Machine-learning estimates for known or invented materials (not first-principles results)

ML-r2SCAN meta-GGA run on YSn3 on 6H-SiC(000-1) finished: γ_int = 1.26 J/m2
ML-r²SCAN with HSE06 band edges run on tetragonal ZnGa2O4 (zinc gallium oxide) (P4_122), Li dopant on a Zn site (Li_Zn) (remark: further charges may be stable) finished: (0/-) acceptor level above the valence band = 0.96 eV
ML-r2SCAN meta-GGA run on orthorhombic MnCoRu(121) surface (Imma) finished: surface energy per unit area = 2.24 J/m2
ML-r²SCAN with HSE06 band edges run on YRh on top of 3C-SiC (110) (remark: this method failed a lab check) finished: electron barrier height = 0.62 eV
ML-RPBE run on Y2FeRh3 (P63/mmc), (10-13) surface finished: adsorption energy of CO calculated with the RPBE functional = -2.20 eV
ML-r²SCAN+rVV10 with HSE06 band edges run on tetragonal V3B2 (201) on a monoclinic AlWO4 (20-1) substrate (remark: this method failed a lab check) finished: electron barrier height = 0.35 eV
ML-r²SCAN+rVV10 with HSE06 band edges run on trigonal BiI3 (bismuth iodide) (P-31m), Fe dopant on a Bi site (Fe_Bi) (remark: further charges may be stable) finished: (0/-) acceptor level above the valence band = 1.31 eV
ML-r²SCAN, quasi-harmonic to first order run on orthorhombic FeB (iron monoboride) (Pnma) finished: direction-averaged linear expansion coefficient α_L(300 K) computed with the r2SCAN functional = 7.5 ×10⁻⁶ K⁻¹
ML-r2SCAN meta-GGA run on tetragonal Cs2PbTi (I-42d) finished: isotope-pure κ_ph at T = 300 K, averaged over directions (BTE, r2SCAN) = 0.39 W/m·K
ML-DD-RSH-CAM run on BaHg4Au2O8 (I4/mmm), O vacancy (remark: further charges may be stable) finished: (+/0) donor level above the valence band = 1.62 eV
ML-r²SCAN+rVV10 run on monolayer PbI2 on Pb(111) finished: unrelaxed work of adhesion = 0.25 J/m2
ML-r²SCAN with HSE06 band edges run on ZnO (P63mc), P on O's site (remark: further charges may be stable) finished: (0/-) acceptor level above the valence band = 1.81 eV